None of the values below was calculated or measured; each is a machine-learned estimate of what the named method would yield. Some random noise has been added.

For a substitutional Se atom at the junction of TiAl (L10) and Si(110) (remark: an idealized interface), the solute segregation energy (energy with the dopant at its preferred interface site less that with it in the semiconductor) at the surrogate r2SCAN meta-GGA level of theory is about -2.7 eV.
With the surrogate r2SCAN meta-GGA functional, the interfacial dopant segregation energy for the Ag interstitial at the YGe/SiGe(110) interface (remark: an idealized interface) works out to -1.4 eV.
The value we adopt for the surrogate r2SCAN meta-GGA best-site segregation energy of the La/Ge(110) heterointerface hosting a single Cr interstitial (remark: an idealized interface) is -2.5 eV.
Modelling Sn on the Ge sublattice placed at the BaSi-on-Ge(111) interface (remark: an idealized interface) with surrogate r2SCAN meta-GGA, one finds that the best-site segregation energy is about -0.8 eV.
As for Hf at an interstitial site sitting between the Yb (fcc) film and the Ge(110) surface (remark: an idealized interface), the interfacial segregation energy (energy at the preferred interface site, taking the semiconductor interior as zero) with surrogate r2SCAN meta-GGA comes out at about -3.0 eV.
With the surrogate r2SCAN meta-GGA functional, the minimum segregation energy (interface minus semiconductor interior, at the most favourable site) for Al at a site normally held by Si at the interface between WP2 (relaxed from COD 1537273) and Si(111) (remark: an idealized interface) works out to -1.9 eV.
If surrogate r2SCAN meta-GGA is used for the O interstitial in the interfacial region of a-TiZrO4/Ge(100) (remark: an idealized interface; a learned potential made the glass), the resulting interfacial segregation energy is -0.4 eV.
Note on the As-on-Si substitution in the interfacial region of ScSi/SiGe(100) (remark: an idealized interface): segregation energy (negative when the best interface site is more stable than a site inside the semiconductor) with surrogate r2SCAN meta-GGA is -2.2 eV.
Evaluating the dopant segregation energy (positive if the dopant prefers the semiconductor interior to every interface site) for one Zn atom in an interstitial position at an interface site in the ZrCr2/Si(100) stack (remark: an idealized interface) with surrogate r2SCAN meta-GGA gives about -2.2 eV.
For Mo at an interstitial site at the plane of contact between Yb and Si(111) (remark: an idealized interface), surrogate r2SCAN meta-GGA gives the interfacial dopant segregation energy as -1.1 eV.
The predicted segregation energy per atom (most stable interface position minus a position inside the semiconductor) for substitutional Ga at the interface of Os (hcp) on SiGe(100) (remark: an idealized interface), using surrogate r2SCAN meta-GGA, is about -1.1 eV.
At the surrogate r2SCAN meta-GGA level, the interfacial dopant segregation energy for the N-on-Si substitution at the junction of Ni2In3 (relaxed from COD 1538148) and Si(100) (remark: an idealized interface) is about -2.3 eV.
The surrogate r2SCAN meta-GGA data give the bulk-to-interface transfer energy (dopant energy at the best interface site minus that in the semiconductor) for Bi on a host lattice site where a-Zr0.8Sc0.2O1.9 meets Ge(100) (remark: an idealized interface; a learned potential made the glass) as about -0.46 eV.
Property: bulk-to-interface transfer energy (dopant energy at the best interface site minus that in the semiconductor); system: a substitutional As atom at the Si(111) face beneath a layer of Ti3Rh5 (remark: an idealized interface); surrogate r2SCAN meta-GGA value: about -0.7 eV.
For a system consisting of In on a host lattice site at the plane of contact between VRh3 (relaxed from COD 1523066) and Si(111) (remark: an idealized interface), the surrogate r2SCAN meta-GGA segregation energy is -1.0 eV.
Going by surrogate r2SCAN meta-GGA, the bulk-to-interface segregation energy for interstitial W at the buried interface of Hf3Si2-covered Si(111) (remark: an idealized interface) should be about -2.4 eV.
System: N on a host lattice site at the interface of Ta2Si on Si(100) (remark: an idealized interface); functional: surrogate r2SCAN meta-GGA; segregation energy (negative when the best interface site is more stable than a site inside the semiconductor): -2.3 eV.
The surrogate r2SCAN meta-GGA data give the bulk-to-interface segregation energy for an interface between WB and Si(110) containing a single F interstitial (remark: an idealized interface) as -1.79 eV.
